Within ML-r2SCAN, ordered Si$_{1.5}$Sn$_{0.5}$IrPt$_3$ [R$\bar{3}$m] is found to have an absorption of a small sphere in water (700 to 1350 nm) of 4.6 μm²/μm³. Within ML-r2SCAN, MgHf4Au5 [P4/mmm] is found to have an absorption of a small sphere in water (700 to 1350 nm) of 4.9 μm²/μm³. Within ML-r2SCAN, BaMg$_{10}$S$_2$ [Fmmm] is found to have an absorption of a small sphere in water (700 to 1350 nm) of 3.9 μm²/μm³. La2Ni2S [P-6m2] was studied in ML-r2SCAN+rVV10, where its absorption of a small sphere in water (700 to 1350 nm) equals 6.2 μm²/μm³. Within ML-r2SCAN, BaIn$_3$Y [I4mm] is found to have an absorption of a small sphere in water (700 to 1350 nm) of 5.2 μm²/μm³. Within ML-r2SCAN, Ga$_2$Ir$_2$LaY [P$\bar{3}$m1] is found to have an absorption of a small sphere in water (700 to 1350 nm) of 5.6 μm²/μm³. Within ML-r2SCAN, TbGa4Ti [F-43m] is found to have an absorption of a small sphere in water (700 to 1350 nm) of 3.6 μm²/μm³. HfMgPt$_6$ [P4/mmm] was studied in ML-r2SCAN, where its absorption of a small sphere in water (700 to 1350 nm) equals 4.4 μm²/μm³. Within ML-r2SCAN, Al$_2$La$_8$Zn [Immm] is found to have an absorption of a small sphere in water (700 to 1350 nm) of 3.6 μm²/μm³. Ta3Hg3PbWC [C2/m] was studied in ML-r2SCAN, where its absorption of a small sphere in water (700 to 1350 nm) equals 4.4 μm²/μm³. NiRhZn$_2$ [I4/mmm] was studied in ML-r2SCAN, where its absorption of a small sphere in water (700 to 1350 nm) equals 5.5 μm²/μm³. Within ML-r2SCAN, Ir$_6$Rh$_5$V [Immm] is found to have an absorption of a small sphere in water (700 to 1350 nm) of 1.7 μm²/μm³. Within ML-r2SCAN, CaNi$_4$PtSn$_2$ [R$\bar{3}$m] is found to have an absorption of a small sphere in water (700 to 1350 nm) of 5.8 μm²/μm³. Within ML-r2SCAN, CrMgRuSn [F-43m] is found to have an absorption of a small sphere in water (700 to 1350 nm) of 6.3 μm²/μm³. La2Pt2In3 [C2/m] was studied in ML-r2SCAN, where its absorption of a small sphere in water (700 to 1350 nm) equals 5.2 μm²/μm³. Al$_2$Sr$_2$Zn$_3$ [C2/m] was studied in ML-r2SCAN, where its absorption of a small sphere in water (700 to 1350 nm) equals 5.1 μm²/μm³. Within ML-r2SCAN, Al$_2$Ba$_2$Ga$_3$ [Cmcm] is found to have an absorption of a small sphere in water (700 to 1350 nm) of 4.8 μm²/μm³. In$_3$Mg$_8$Sn$_2$ [Cmmm] was studied in ML-r2SCAN, where its absorption of a small sphere in water (700 to 1350 nm) equals 3.5 μm²/μm³. BaPdSr$_3$ [Cmc2$_1$] was studied in ML-r2SCAN+rVV10, where its absorption of a small sphere in water (700 to 1350 nm) equals 8.1 μm²/μm³. Hf3Co2Ni3 [P-62m] was studied in ML-r2SCAN, where its absorption of a small sphere in water (700 to 1350 nm) equals 4.3 μm²/μm³. Within ML-r2SCAN, In$_3$LaY [Cmcm] is found to have an absorption of a small sphere in water (700 to 1350 nm) of 5.8 μm²/μm³. Within ML-r2SCAN, Al$_6$CoLa$_3$Mg$_3$Zn$_2$ [Imm2] is found to have an absorption of a small sphere in water (700 to 1350 nm) of 4.3 μm²/μm³. Mn14Al8Ga42Fe9 [P-3] was studied in ML-r2SCAN, where its absorption of a small sphere in water (700 to 1350 nm) equals 3.6 μm²/μm³. Within ML-r2SCAN, Ag$_4$Ga$_3$MgY$_2$ [P$\bar{4}$m2] is found to have an absorption of a small sphere in water (700 to 1350 nm) of 4.4 μm²/μm³. CrPPd$_2$Sr [P4mm] was studied in ML-r2SCAN, where its absorption of a small sphere in water (700 to 1350 nm) equals 6.7 μm²/μm³. Within ML-r2SCAN, BaRuAl6 [I-42m] is found to have an absorption of a small sphere in water (700 to 1350 nm) of 5.6 μm²/μm³. Within ML-r2SCAN, GaSc$_4$W$_3$ [P4/mmm] is found to have an absorption of a small sphere in water (700 to 1350 nm) of 5.1 μm²/μm³. Within ML-r2SCAN, ordered Mg$_{0.5}$Zn$_{0.5}$Cu$_6$P [P$\bar{6}$m2] is found to have an absorption of a small sphere in water (700 to 1350 nm) of 3.8 μm²/μm³. Ba2Ag6HTi [C2/m] was studied in ML-r2SCAN, where its absorption of a small sphere in water (700 to 1350 nm) equals 6.1 μm²/μm³. Li10In5Pd5Se12S8 [P4/mmm] was studied in ML-r2SCAN, where its absorption of a small sphere in water (700 to 1350 nm) equals 5.3 μm²/μm³. Within ML-r2SCAN, BaGaGe$_3$ [I4mm] is found to have an absorption of a small sphere in water (700 to 1350 nm) of 4.5 μm²/μm³. Within ML-r2SCAN, F$_7$SnZn$_2$ [Cmmm] is found to have an absorption of a small sphere in water (700 to 1350 nm) of 12 μm²/μm³.